Learned estimates of DFT results for materials that may not exist.

Q: What does ML-r²SCAN give for Ta5Nb4Au2 [P-1]?
A: The luminous transmittance of a 10 nm thick film is 20.3 %.

Task: estimate the ML-r²SCAN result for Ni6MgP [R-3m].
Answer: luminous transmittance of a 10 nm thick film 27.3 %

Task: estimate the ML-r²SCAN result for LaMgPt2Ga2 [P-3m1].
Answer: luminous transmittance of a 10 nm thick film 39.2 %

Q: What does ML-r2SCAN+rVV10 give for La3CuSe2 [Immm]?
A: The luminous transmittance of a 10 nm thick film is 62.9 %.

Q: What does ML-r²SCAN give for Ta7Nb7B4C12 [C2/m]?
A: The luminous transmittance of a 10 nm thick film is 22.9 %.

Task: estimate the ML-r²SCAN result for LaScZnGa [F-43m].
Answer: luminous transmittance of a 10 nm thick film 20.0 %

Q: What does ML-r²SCAN give for SrIrInZn [R3m]?
A: The luminous transmittance of a 10 nm thick film is 33.8 %.

Q: What does ML-r²SCAN give for BiRh6Se5 [C2/m]?
A: The luminous transmittance of a 10 nm thick film is 21.2 %.

Q: What does ML-r²SCAN give for Fe5Au2Sb [I4/mmm]?
A: The luminous transmittance of a 10 nm thick film is 26.2 %.

Q: What does ML-r²SCAN give for Ti5Si2As [I4/mcm]?
A: The luminous transmittance of a 10 nm thick film is 26.6 %.

Q: What does ML-r2SCAN+rVV10 give for CeIr2Sn2 [P4/nmm]?
A: The luminous transmittance of a 10 nm thick film is 29.7 %.

Task: estimate the ML-r²SCAN result for Sr4IrCu [P4/mmm].
Answer: luminous transmittance of a 10 nm thick film 41.5 %